K2VSbSeTe4 [Pnma]; ML-r²SCAN+rVV10; bulk modulus B: 16.9 GPa
Pt2CuAu [Pmmn]; ML-DFT-r2SCAN; predicted electronic band gap: 0.00 eV